Neural-network predictions (not simulated directly)

Au2Co3Ni3B4 (P6/mmm), (11-20) surface by an ML model of the study of adsorption in HSE06 (starting from r2SCAN's structures) => HSE06 adsorption energy of OH -0.70 eV
CdAl2SnSb4 (100) surface (I-4) by an ML model of the study of adsorption in HSE06+D4 (starting from r2SCAN+rVV10's structures) => HSE06+D4 adsorption energy of hydrogen -0.02 eV
Ni2MnAl (113) surface (P-4m2) by ML-RPBE => RPBE adsorption energy of H -0.55 eV
Pd6Cu5In (001) surface (P2/m) by an ML model of the study of adsorption in HSE06 (starting from r2SCAN's structures) => ΔE_S* (HSE06) -1.27 eV
BaCaCuSb2 (110) surface (Cmc21) by ML-DFT-r2SCAN => DFT-r2SCAN adsorption energy of atomic hydrogen -0.19 eV
Ni2MnCd (110) surface (Fm-3m) by ML-RPBE => RPBE adsorption energy of H -0.56 eV
AlSbO4 (010) surface (Cmmm) by ML-RPBE => RPBE adsorption energy of N 3.34 eV
Rb4Te4PdAu3 (110) surface (P42/mcm) by an ML model of the study of adsorption in HSE06+D4 (starting from r2SCAN's structures) => HSE06+D4 adsorption energy of sulfur -0.30 eV
Ru2O5 (011) surface (C2/c) by an ML model of the study of adsorption in HSE06 (starting from r2SCAN's structures) => ΔE_H* (HSE06) -1.39 eV
Sr3Ti5V15O33 (100) surface (P4/m) by an ML model of the study of adsorption in HSE06 (starting from r2SCAN+rVV10's structures) => ΔE_H* (HSE06) -0.66 eV
ZrCrAl (Amm2), (100) surface by ML-RPBE => RPBE adsorption energy of H -0.62 eV
MnGa4 (110) surface (Im-3m) by an ML model of the study of adsorption in HSE06 (starting from r2SCAN's structures) => ΔE_H* (HSE06) -0.38 eV